Approximate values from a learned model (not simulated directly)

With ML-r2SCAN, we obtain for SrMnNiAs2 (space group I-4m2, no. 119) an interband imaginary permittivity ε″ at 1.25 eV of 9.7.
With ML-r2SCAN, we obtain for Sc8Si (space group I4/mmm, no. 139) an interband imaginary permittivity ε″ at 1.25 eV of 28.8.
With ML-r2SCAN, we obtain for W3Al2 (space group P42/mnm) an interband imaginary permittivity ε″ at 1.25 eV of 29.6.
Calculations on Ta2Ge7B2Mo2Rh6 (space group P4/mmm, no. 123) with ML-r2SCAN yield an interband imaginary permittivity ε″ at 1.25 eV of 30.9.
With ML-r2SCAN, we obtain for Ca3Rh4Sb4 (space group Immm, no. 71) an interband imaginary permittivity ε″ at 1.25 eV of 19.9.
With ML-r2SCAN, we obtain for CaZrPt (space group P4/nmm) an interband imaginary permittivity ε″ at 1.25 eV of 13.6.
Calculations on Ta4Nb3Cr (space group P4/mmm) with ML-r2SCAN yield an interband imaginary permittivity ε″ at 1.25 eV of 17.3.
Calculations on Sc8PGe3S3 (space group R-3m, no. 166) with ML-r2SCAN yield an interband imaginary permittivity ε″ at 1.25 eV of 15.9.
With ML-r2SCAN, we obtain for Ni5Ru4Co (space group P4/mmm) an interband imaginary permittivity ε″ at 1.25 eV of 62.
With ML-r2SCAN, we obtain for BaMg2Al2 (space group I4/mmm, no. 139) an interband imaginary permittivity ε″ at 1.25 eV of 20.9.
With ML-r2SCAN, we obtain for Ni4Pb3Si (space group P2_1/m, no. 11) an interband imaginary permittivity ε″ at 1.25 eV of 30.2.
Calculations on β″-MgAl3 with ML-r2SCAN yield an interband imaginary permittivity ε″ at 1.25 eV of 36.4.
Calculations on YNi9Si3 (space group C2/m, no. 12) with ML-r2SCAN yield an interband imaginary permittivity ε″ at 1.25 eV of 36.5.
Calculations on Mg3HfPt4 (space group Pmma, no. 51) with ML-r2SCAN yield an interband imaginary permittivity ε″ at 1.25 eV of 34.3.
Calculations on VBi (space group F-43m) with ML-r2SCAN yield an interband imaginary permittivity ε″ at 1.25 eV of 15.0.
With ML-r2SCAN, we obtain for Ni9Ir6Ru4Rh (space group Cmce, no. 64) an interband imaginary permittivity ε″ at 1.25 eV of 69.
Calculations on Ca3Ir9Ga3Si2 (space group P-62m) with ML-r2SCAN yield an interband imaginary permittivity ε″ at 1.25 eV of 28.9.
Calculations on Al3CuRu (space group P-3m1, no. 164) with ML-r2SCAN yield an interband imaginary permittivity ε″ at 1.25 eV of 17.9.
With ML-r2SCAN, we obtain for La3Sc2Ni9SbPt9 (space group P-4m2, no. 115) an interband imaginary permittivity ε″ at 1.25 eV of 34.9.
Calculations on RhPd2Ga5 (space group Immm, no. 71) with ML-r2SCAN yield an interband imaginary permittivity ε″ at 1.25 eV of 25.5.
With ML-r2SCAN+rVV10, we obtain for SrRh2Pt2 (space group I4/mmm, no. 139) an interband imaginary permittivity ε″ at 1.25 eV of 37.3.
Calculations on SrMgMn (space group Pnma, no. 62) with ML-r2SCAN yield an interband imaginary permittivity ε″ at 1.25 eV of 24.7.
Calculations on SrMo4C2 (space group Cmmm, no. 65) with ML-r2SCAN yield an interband imaginary permittivity ε″ at 1.25 eV of 25.5.
Calculations on PoFe2Cu3 (space group P4/mmm, no. 123) with ML-r2SCAN yield an interband imaginary permittivity ε″ at 1.25 eV of 32.6.
Calculations on Sc2PTe (space group R-3m, no. 166) with ML-r2SCAN+rVV10 yield an interband imaginary permittivity ε″ at 1.25 eV of 6.0.
With ML-r2SCAN, we obtain for Ti6Nb8Al3Mo2S28 (space group I4/mmm, no. 139) an interband imaginary permittivity ε″ at 1.25 eV of 6.9.
Calculations on Zn5S2Cr12 (space group Immm, no. 71) with ML-r2SCAN yield an interband imaginary permittivity ε″ at 1.25 eV of 25.5.
With ML-r2SCAN, we obtain for Y4RhTe3 (space group P2/c) an interband imaginary permittivity ε″ at 1.25 eV of 6.2.
Calculations on Cu5Ru2Si (space group P6/mmm) with ML-r2SCAN yield an interband imaginary permittivity ε″ at 1.25 eV of 36.5.
Calculations on MgAu3Al2 (space group Cmmm, no. 65) with ML-r2SCAN yield an interband imaginary permittivity ε″ at 1.25 eV of 41.8.
With ML-r2SCAN, we obtain for NbAu (space group Cmcm, no. 63) an interband imaginary permittivity ε″ at 1.25 eV of 35.7.
Calculations on ZrTa4Zn5 (space group P4/mmm, no. 123) with ML-r2SCAN yield an interband imaginary permittivity ε″ at 1.25 eV of 28.5.